Machine-learning estimates, not calculations

With estimated HSE06, we obtain for the Sc_Si-O_i pair in β-Si3N4 (space group P63/m) (remark: shallow levels aren't counted) a transition level above valence band (+1/0) of 0.24 eV.

Calculations on the Mg_Si-Ti_Hf complex in HfSiO4 (space group I41/amd) with ML-estimated HSE06 yield a binding energy (positive if they attract) (between neutral defects) of 0.73 eV.